These calculated values have been blurred a little, so none is exact

{"formula": "zinc blende boron nitride", "case": "vacancy-mediated Sn diffusion on the B sublattice, q = -2", "xc": "approximate DFT (r2SCAN)", "3D migration barrier [eV]": 4.15}
{"formula": "diamond-cubic carbon", "case": "interstitial In diffusion, q = +1", "xc": "approximate DFT (r2SCAN)", "remark": "In r2SCAN a form with the displaced host atom further from the guest, or the host further rearranged, lies up to 0.6 eV below the lowest compact form; At the highest saddle the closed shell isn't the lowest electronic state; If the spin changes on the way, to 2 unpaired electrons, the barrier in r2SCAN could be as low as 4.68 eV; If the spin changes on the way, to 2 unpaired electrons, the barrier in HSE06 could be as low as 4.81 eV", "3D migration barrier [eV]": 4.67}
{"formula": "rutile tin(IV) oxide", "case": "vacancy-mediated Ti diffusion on the Sn sublattice, q = -4", "xc": "approximate DFT (r2SCAN)", "migration energy along [0 0 1] [eV]": 2.86}
{"formula": "LaAlO3", "sg": "R-3c", "case": "F migration by the interstitial mechanism, rhombohedral, charge -1", "xc": "approximate hybrid DFT (HSE06)", "3D migration barrier [eV]": 0.75}
{"formula": "hexagonal lanthanum sesquioxide", "case": "vacancy-mediated Y diffusion on the La sublattice, q = -3", "xc": "approximate hybrid DFT (HSE06)", "migration energy barrier Em parallel to the (0 0 1) plane [eV]": 2.02}
{"formula": "bixbyite diindium trioxide", "case": "interstitial Ni diffusion, q = +2, unpaired electrons: 2", "xc": "approximate DFT (r2SCAN)", "3D migration barrier [eV]": 1.34}
{"formula": "monoclinic zirconium(IV) oxide", "case": "interstitial Ru diffusion, q = +4, unpaired electrons: 2", "xc": "approximate hybrid DFT (HSE06)", "migration energy along [1 0 1] [eV]": 3.51}
{"formula": "wurtzite gallium mononitride", "case": "vacancy-mediated Al diffusion on the Ga sublattice, q = -3", "xc": "approximate DFT (r2SCAN)", "migration energy barrier Em parallel to the (0 0 1) plane [eV]": 2.45}
{"formula": "β-gallium sesquioxide", "case": "interstitial La diffusion, q = +3", "xc": "approximate DFT (r2SCAN)", "remark": "r2SCAN's barrier changed by +0.32 eV from the smaller supercell to the larger, so it may not be converged in the cell's size; In r2SCAN a form with the displaced host atom further from the guest, or the host further rearranged, lies up to 0.8 eV below the lowest compact form; The r2SCAN search in 90 sites also met a path whose top is at only about 1.1 eV", "migration energy along [0 1 0] [eV]": 1.9}
{"formula": "GaAs", "sg": "F-43m", "case": "Zn migration by the vacancy mechanism, zinc-blende, on Ga's site, paired with a vacancy of Ga, charge -4", "xc": "approximate DFT (r2SCAN)", "remark": "The guest and the vacancy have formal charges of one sign, so they may repel, and be kept together only by the definition", "3D migration barrier [eV]": 1.92}
{"formula": "cuprite red copper oxide", "case": "interstitial Na diffusion, q = +1", "xc": "approximate DFT (r2SCAN)", "3D migration barrier [eV]": 0.02}
{"formula": "wurtzite zinc monoxide", "case": "interstitial P diffusion, q = +5", "xc": "approximate hybrid DFT (HSE06)", "remark": "r2SCAN's barrier changed by +0.45 eV from the smaller supercell to the larger, so it may not be converged in the cell's size; In r2SCAN another form that isn't compact lies up to 0.2 eV below the one that the barrier counts from", "3D migration barrier [eV]": 3.32}
{"formula": "fcc copper", "case": "interstitial C diffusion", "xc": "approximate DFT (r2SCAN)", "3D migration barrier [eV]": 0.77}
{"formula": "anatase titanium(IV) oxide", "case": "interstitial Pd diffusion, q = +2", "xc": "approximate DFT (r2SCAN)", "3D migration barrier [eV]": 1.17}
{"formula": "bixbyite scandium sesquioxide", "case": "interstitial Ti diffusion, q = +4", "xc": "approximate DFT (r2SCAN)", "remark": "r2SCAN's barrier changed by -0.44 eV from the smaller supercell to the larger, so it may not be converged in the cell's size; In r2SCAN a form with the displaced host atom further from the guest, or the host further rearranged, lies up to 0.1 eV below the lowest compact form", "3D migration barrier [eV]": 1.41}
{"formula": "ordered zinc blende InGaAs2", "case": "vacancy-mediated S diffusion on the As sublattice, q = +2", "xc": "approximate DFT (r2SCAN)", "remark": "The search reached its limit of time before it had tried every likely hop, so a lower path is likelier than usual; The guest and the vacancy have formal charges of one sign, so they may repel, and be kept together only by the definition", "migration energy along [0 1 0] [eV]": 2.05}
{"formula": "orthorhombic disilicon dinitride oxide", "case": "interstitial Cu diffusion, q = +1", "xc": "approximate hybrid DFT (HSE06)", "migration energy along [0 0 1] [eV]": 0.41}
{"formula": "3C-carborundum", "case": "interstitial Ni diffusion, q = 0", "xc": "approximate DFT (r2SCAN)", "3D migration barrier [eV]": 2.55}
{"formula": "β-trisilicon tetranitride", "case": "interstitial Br diffusion, q = +1", "xc": "approximate hybrid DFT (HSE06)", "migration energy along [0 0 1] [eV]": 0.26}
{"formula": "HfO2", "sg": "Pca21", "case": "F migration by the interstitial mechanism, polar orthorhombic, charge -1", "xc": "approximate DFT (r2SCAN)", "migration energy along [1 0 0] [eV]": 0.98}